Q: What does ML-DFT-r2SCAN give for WP2 on c-BN(110)?
A: The specific interface energy γ_i is 4.08 J/m2.